Surrogate-model predictions

Q: What does estimated r2SCAN+rVV10 give for monoclinic Co2Al9(001) with a face-centered cubic platinum(100) overlayer?
A: The W_sep is 5.5 J m⁻².

Q: What does estimated r2SCAN+rVV10 give for orthorhombic hafnium monosilicide (001) with a tetragonal Nb5Te4(100) overlayer?
A: The W_sep is 1.3 J m⁻².

Task: estimate the estimated r2SCAN+rVV10 result for Ti(0001) on Ni2B(101) (CuAl2 structure) (remark: this method has passed no lab check, and failed one on pairs that react).
Answer: W_sep 5.3 J m⁻²

Task: estimate the estimated r2SCAN+rVV10 result for P-Ti3AlC(110) with a hexagonal SrPd5(10-10) overlayer.
Answer: W_sep 5.5 J m⁻²

Task: estimate the estimated r2SCAN+rVV10 result for orthorhombic Y3GaO6(110) with a tetragonal titanium aluminide (101) overlayer (remark: this method failed a lab check: work of separation).
Answer: W_sep 1.3 J m⁻²

Task: estimate the estimated r2SCAN+rVV10 result for tetragonal barium tritelluride (001) with a tetragonal tin(110) overlayer (remark: this method failed a lab check: work of separation).
Answer: W_sep 0.5 J m⁻²

Task: estimate the estimated r2SCAN+rVV10 result for cubic argon(111) with a tetragonal InGaSb2(001) [zincblende (100)] overlayer.
Answer: W_sep 0.1 J m⁻²

Q: What does estimated r2SCAN+rVV10 give for rhombohedral sodium nitrate (10-11) with an orthorhombic copper diselenide (010) overlayer (remark: this method failed a lab check: work of separation)?
A: The W_sep is 0.2 J m⁻².